Values estimated by a neural network for possibly hypothetical materials (not first-principles results)

## YDyO$_{3}$ (space group R$\bar{3}$)
ML-r²SCAN results
hole effective mass along [001]: 3.7 mₑ